Learned estimates of DFT results (not simulated directly):

formula, method, remark, Schottky barrier height for electrons [eV]
Au2Pb on GaAs(110), ML-r2SCAN with HSE06 band edges, this method failed a lab check, 0.83
InP (110)/ZrRu interface, ML-r2SCAN with HSE06 band edges, this method failed a lab check, 0.26
"ScB2 on Si(001), with segregated B", ML-r2SCAN with HSE06 band edges, this method failed a lab check, 0.34
Ge (111)/NiSi interface, ML-r2SCAN with HSE06 band edges, this method failed a lab check, 0.62
PdSb2 on SiGe(001), ML-r2SCAN with HSE06 band edges, this method failed a lab check, 0.82
AlGaN2 (000-1)/Hf3Rh5 interface, ML-r2SCAN with HSE06 band edges, this method failed a lab check, 1.95
IrTe2 on GaAs(110), ML-r2SCAN with HSE06 band edges, this method failed a lab check, 0.80
ScCo2 on Ge(001), ML-r2SCAN with HSE06 band edges, this method failed a lab check, 0.31
VAu2 on β-Ga2O3(001), ML-r2SCAN with HSE06 band edges, this method failed a lab check, 0.35
Rh2Ge on ZnO(000-1), ML-r2SCAN with HSE06 band edges, this method failed a lab check, 0.12
ZnO (000-1)/V3Si interface, ML-r2SCAN with HSE06 band edges, this method failed a lab check, 0.16
InGaAs2 (110)/VRh interface, ML-r2SCAN with HSE06 band edges, this method failed a lab check, -0.06
AlGaN2 (0001)/LaSi interface, ML-r2SCAN with HSE06 band edges, this method failed a lab check, 0.63
BP (110)/TaNi2Ga interface, ML-r2SCAN with HSE06 band edges, this method failed a lab check, 1.40
TiSe on SiGe(110), ML-r2SCAN with HSE06 band edges, this method failed a lab check, 0.72
diamond (100)/ScPt3 interface, ML-r2SCAN with HSE06 band edges, this method failed a lab check, 4.36
diamond (110)/ScP interface, ML-r2SCAN with HSE06 band edges, this method failed a lab check, 4.18
4H-SiC (000-1)/ScIn3 interface, ML-r2SCAN with HSE06 band edges, this method failed a lab check, 1.68
CdZnTe2 (110)/TiIr interface, ML-r2SCAN with HSE06 band edges, this method failed a lab check, 0.44
NbAu2 on Si(111), ML-r2SCAN with HSE06 band edges, this method failed a lab check, 0.55
InGaP2 (001)/TiRh3 interface, ML-r2SCAN with HSE06 band edges, this method failed a lab check, 0.80
AlGaN2 (000-1)/LaCu2 interface, ML-r2SCAN with HSE06 band edges, this method failed a lab check, 2.26
Si (100)/Cr3Ga interface, ML-r2SCAN with HSE06 band edges, this method failed a lab check, 0.51
4H-SiC (0001)/TaPd2 interface, ML-r2SCAN with HSE06 band edges, this method failed a lab check, 1.42
3C-SiC (100)/PtSn4 interface, ML-r2SCAN with HSE06 band edges, this method failed a lab check, 0.55
c-BN (110)/Ta2Si interface, ML-r2SCAN with HSE06 band edges, this method failed a lab check, 3.06
GaAs (100)/ScAu interface, ML-r2SCAN with HSE06 band edges, this method failed a lab check, 0.32
Si (110)/Lu5Si3 interface, ML-r2SCAN with HSE06 band edges, this method failed a lab check, 0.34
ZnO (000-1)/Nb3Au interface, ML-r2SCAN with HSE06 band edges, this method failed a lab check, 0.19
c-BN (001)/ScRe2 interface, ML-r2SCAN with HSE06 band edges, this method failed a lab check, 3.37
ZnO (0001)/Hf2Au interface, ML-r2SCAN with HSE06 band edges, this method failed a lab check, -0.44
AlAs (001)/Zr2Si interface, ML-r2SCAN with HSE06 band edges, this method failed a lab check, 0.73